# Surrogate-model predictions for real and hypothetical materials (not calculations)

When Dy2 Mn3 Ti2 in C2/m is calculated with ML-r2SCAN meta-GGA, the figure of merit ρ_0λ is 29 ×10⁻¹⁶ Ω m².
We ran ML-r2SCAN+U on Co6 O24 Sn3 Sr6 Te1 in Cmc21 and found that its estimated hydrostatic deformation potential of the lowest direct gap (dE/d ln V) is 0.5 eV.
We ran ML-r2SCAN with HSE06 band edges on a Sb self-interstitial (Sb_i) in ordered GaSb0.125P0.875 in F-43m (in the growth environment that most promotes this defect) (remark: further charges may be stable) and found that its charge-state -1 formation energy (E_F at the VB maximum) is 5.7 eV.
When Ag5 Ca1 F14 Pd2 Ru1 in P2/m is calculated with ML-r2SCAN shifted to the HSE06 gap, the lowest photon energy with direct absorption coefficient α_dir ≥ 10 μm⁻¹ is 2.7 eV.
When P1 S4 Sc4 in I4/m is calculated with ML-r2SCAN meta-GGA, the position of the reflectivity dip is 526 nm.
We ran ML-r2SCAN meta-GGA on Y3CuSiTe7 in P41212 and found that its dE_g/dP is -32 meV/GPa.
When Co9 Cu7 Pd3 Te21 in Im-3m is calculated with ML-r2SCAN meta-GGA, the L* is 75.
We ran ML-r2SCAN meta-GGA on Cu1 Fe4 Mn1 in P-3m1 and found that its energy of the lowest non-ferromagnetic order relative to the ferromagnetic state is 27 meV per magnetic atom.